Estimates for ideal, clean interfaces

ML-predicted r²SCAN+rVV10 run on Y2BiO2(101) with a WTe2(001) overlayer finished: work of separation = 0.67 J/m²
ML-predicted r²SCAN+rVV10 run on Zn2V2O7(110) with a V(100) overlayer (remark: this method failed a lab check: work of separation) finished: work of separation = 3 J/m²
ML-predicted r²SCAN+rVV10 run on Ca(001)/cubic perovskite-type KMgF3(110) stack (remark: this method failed a lab check: a work of adhesion's change between two substrates) finished: work of separation = 0.62 J/m²
ML-predicted r²SCAN+rVV10 run on BeO2H2(011) with a ZrTe(10-10) overlayer (remark: this method failed a lab check: work of separation) finished: work of separation = 0.26 J/m²